Rough figures, taken from calculations and perturbed at random

We ran approximate r2SCAN on Mg_int in charge state +2 in SrTiO3 (tetragonal) and found that its migration enthalpy (in all three dimensions) is 0.76 eV.

When S on the O site paired with a O vacancy in the +2 charge state in BeO (wurtzite) is calculated with approximate r2SCAN, the migration enthalpy (within the (0 0 1) plane) is 2.2 eV.

When the W_Hf-V_O pair in monoclinic HfO2 is calculated with approximate HSE06, the +1/0 level, VBM-referenced is 3.56 eV.

When the La-on-Zr substitution with substitutional Hf on the Zr site as its nearest neighbour in monoclinic ZrO2 is calculated with approximate HSE06, the position of the 0/-1 level above the VBM is 0.54 eV.

When substitutional Ca on the Al sublattice next to Ge on the Al site in α-Al2O3 is calculated with approximate HSE06, the depth of the +1/0 level below the CBM is 7.21 eV.

When a nearest-neighbor pair of Zn replacing an Al atom and Zn on the Al site in wurtzite AlN [P63mc] is calculated with approximate HSE06, the binding energy (positive if they attract) (Zn_Al(0) + Zn_Al(+1) → Zn_Al–Zn_Al(+1)) is -0.02 eV.

When P on Te's site next to P on Te's site in sphalerite ZnTe is calculated with approximate HSE06, the CBM-referenced depth of ε(0/-2) is 1.79 eV.

We ran approximate HSE06 on the F_O-N_O pair in α-quartz GeO2 [P3121] (remark: F_O–N_O(+1) has rearranged away from the named sites) and found that its binding energy (positive if they attract) (F_O(+1) + N_O(0) → F_O–N_O(+1)) is 0.65 eV.

When the -1 state of Ga_Si with a neighbouring V_Si in silicon (unpaired electrons: 2) is calculated with approximate HSE06, the migration barrier (in all three dimensions) is 1.26 eV.

When the Sb_Sn-V_Sn pair in cassiterite (SnO2) is calculated with approximate HSE06 (remark: the host may rearrange around Sb_Sn–v_Sn(0); Sb_Sn–v_Sn can rearrange into a lower defect), the ε(0/-2) measured down from the conduction band edge is 0.8 eV.

When the Ru interstitial in the +2 charge state in zinc-blende AlAs is calculated with approximate r2SCAN (remark: At the highest saddle the closed shell isn't the lowest electronic state; If the spin changes on the way, to 2 unpaired electrons, the barrier in r2SCAN in the smaller cell could be as low as 2.23 eV; If the spin changes on the way, to 4 unpaired electrons, the barrier in r2SCAN could be as low as 2.14 eV; If the spin changes on the way, to 4 unpaired electrons, the barrier in HSE06 could be as low as 2.14 eV), the energy barrier for diffusion (excluding formation) (in all three dimensions) is 2.39 eV.

When the Li_Ga-Li_i pair in wurtzite GaN is calculated with approximate HSE06, the complex binding energy for total charge -1 is 1.91 eV.

We ran approximate HSE06 on one Cl atom in place of a host S atom and a single N atom replacing S on neighbouring sites in bulk 2H-WS2 and found that its binding energy (positive if they attract) (between neutral defects) is 1.53 eV.

When carbon substituting for nitrogen paired with oxygen replacing a nitrogen atom in bulk hexagonal BN is calculated with approximate HSE06, the binding energy (positive if they attract) (between neutral defects) is 4.23 eV.

When S(i) with charge 0 in rock-salt MgO is calculated with approximate r2SCAN, the migration barrier (in all three dimensions) is 1.39 eV.

When the Nb_Ti-V_Ti pair in rutile TiO2 is calculated with approximate HSE06 (remark: sensitive to the host's soft mode; the host may rearrange around Nb_Ti–v_Ti(+1)), the +1/-3 level below the conduction band minimum is 2.49 eV.